# ML estimates for known or invented materials

NiV in contact with amorphous ZrO2 | ML-DFT-r2SCAN (remark: a learned potential made the glass) | unrelaxed work of separation 3.0 J/m²
Al35Si2P35 (P3m1, no. 156) | ML-DFT-HSE06 | estimated band gap 1.2 eV